# Learned estimates of DFT results

| formula | space group | system | functional | result |
|---|---|---|---|---|
| FeCoAs2RuF17 | No. 15 | evaluated at temperature T = 300 K | ML-r2SCAN+U | isotopically pure κph 1.2 W m⁻¹ K⁻¹ |
| Sr4Li5Bi3Te9 | P-1 | temperature: 300 | ML-DFT (r2SCAN) | lattice contribution to the thermal conductivity at 300 K (directional average, single isotope per element, r2SCAN + BTE) 0.9 W m⁻¹ K⁻¹ |
| Li2MgCdP2 | P-4m2 | - | ML-r2SCAN+rVV10 | lattice contribution to the thermal conductivity at 300 K (directional average, single isotope per element, r2SCAN + BTE) 4 W m⁻¹ K⁻¹ |
| In2ScAlSiS4 | No. 1 | - | ML-r2SCAN+rVV10 | lattice contribution to the thermal conductivity at 300 K (directional average, single isotope per element, r2SCAN + BTE) 2.1 W m⁻¹ K⁻¹ |
| SrAl2Te4 | No. 62 | evaluated at temperature T = 300 K | ML-r2SCAN+rVV10 | isotopically pure κph 1.3 W m⁻¹ K⁻¹ |
| Al2Ga4O9 | No. 193 | temperature: 300 | ML-DFT (r2SCAN) | lattice contribution to the thermal conductivity at 300 K (directional average, single isotope per element, r2SCAN + BTE) 14 W m⁻¹ K⁻¹ |
| Mg3CdTe2SeS | No. 164 | evaluated at temperature T = 300 K | ML-r2SCAN+rVV10 | isotopically pure κph 2.5 W m⁻¹ K⁻¹ |
| LiBa4AuO6 | No. 63 | evaluated at temperature T = 300 K | ML-DFT (r2SCAN) | isotopically pure κph 2.5 W m⁻¹ K⁻¹ |
| LiAg2Bi3S6 | No. 12 | - | ML-r2SCAN+rVV10 | lattice contribution to the thermal conductivity at 300 K (directional average, single isotope per element, r2SCAN + BTE) 0.8 W m⁻¹ K⁻¹ |
| HoAgTe2 | No. 113 | - | ML-r2SCAN+rVV10 | lattice contribution to the thermal conductivity at 300 K (directional average, single isotope per element, r2SCAN + BTE) 1.2 W m⁻¹ K⁻¹ |
| LiGaRh4O8 | No. 216 | evaluated at temperature T = 300 K | ML-DFT (r2SCAN) | isotopically pure κph 50 W m⁻¹ K⁻¹ |
| FrCdCuTcCl9 | No. 107 | evaluated at temperature T = 300 K | ML-r2SCAN+rVV10 | isotopically pure κph 0.6 W m⁻¹ K⁻¹ |
| ZnAlF5 | P21/c | at 300 K | ML-r2SCAN+U | isotopically pure κph 3 W m⁻¹ K⁻¹ |
| Ho6WO12 | No. 148 | evaluated at temperature T = 300 K | ML-DFT (r2SCAN) | isotopically pure κph 4 W m⁻¹ K⁻¹ |
| BaMgSc3NiS7 | No. 2 | evaluated at temperature T = 300 K | ML-DFT (r2SCAN) | isotopically pure κph 1.9 W m⁻¹ K⁻¹ |
| Mg3Be8Zn3Te14 | No. 2 | evaluated at temperature T = 300 K | ML-r2SCAN+rVV10 | isotopically pure κph 10 W m⁻¹ K⁻¹ |
| Al4Zr3O12 | No. 8 | temperature: 300 | ML-DFT (r2SCAN) | lattice contribution to the thermal conductivity at 300 K (directional average, single isotope per element, r2SCAN + BTE) 7 W m⁻¹ K⁻¹ |
| SrMnSbRhF4 | No. 2 | evaluated at temperature T = 300 K | ML-DFT (r2SCAN) | isotopically pure κph 1.6 W m⁻¹ K⁻¹ |
| MgHg2BeO4 | No. 121 | evaluated at temperature T = 300 K | ML-DFT (r2SCAN) | isotopically pure κph 2.5 W m⁻¹ K⁻¹ |
| K2Al2Sb2S7 | No. 164 | - | ML-DFT (r2SCAN) | lattice contribution to the thermal conductivity at 300 K (directional average, single isotope per element, r2SCAN + BTE) 1.1 W m⁻¹ K⁻¹ |
| SrMgIn2O5 | No. 4 | evaluated at temperature T = 300 K | ML-DFT (r2SCAN) | isotopically pure κph 3.1 W m⁻¹ K⁻¹ |
| NiAsO3 | No. 2 | temperature: 300 | ML-DFT (r2SCAN) | lattice contribution to the thermal conductivity at 300 K (directional average, single isotope per element, r2SCAN + BTE) 6 W m⁻¹ K⁻¹ |
| WO(As2O7) | No. 12 | evaluated at temperature T = 300 K | ML-r2SCAN+rVV10 | isotopically pure κph 6 W m⁻¹ K⁻¹ |
| MgV2Mo2S8 | No. 44 | evaluated at temperature T = 300 K | ML-r2SCAN+rVV10 | isotopically pure κph 7 W m⁻¹ K⁻¹ |
| C16H19CrS2 | No. 2 | evaluated at temperature T = 300 K | ML-r2SCAN+rVV10 | isotopically pure κph 1.9 W m⁻¹ K⁻¹ |
| NaLi6BiO6 | No. 166 | evaluated at temperature T = 300 K | ML-DFT (r2SCAN) | isotopically pure κph 8 W m⁻¹ K⁻¹ |
| Ba2Sr6Al5GeP9 | No. 2 | evaluated at temperature T = 300 K | ML-r2SCAN+rVV10 | isotopically pure κph 2.2 W m⁻¹ K⁻¹ |
| C12H14BrCuN2 | No. 2 | evaluated at temperature T = 300 K | ML-DFT (r2SCAN) | isotopically pure κph 1.3 W m⁻¹ K⁻¹ |
| Na3TaS4 | No. 215 | - | ML-DFT (r2SCAN) | lattice contribution to the thermal conductivity at 300 K (directional average, single isotope per element, r2SCAN + BTE) 0.9 W m⁻¹ K⁻¹ |
| LiAsO3 | R3c | - | ML-DFT (r2SCAN) | lattice contribution to the thermal conductivity at 300 K (directional average, single isotope per element, r2SCAN + BTE) 18 W m⁻¹ K⁻¹ |
| Na2Mo3Te4 | No. 2 | evaluated at temperature T = 300 K | ML-DFT (r2SCAN) | isotopically pure κph 1.2 W m⁻¹ K⁻¹ |
| K3NaMo2O8 | No. 15 | evaluated at temperature T = 300 K | ML-DFT (r2SCAN) | isotopically pure κph 0.7 W m⁻¹ K⁻¹ |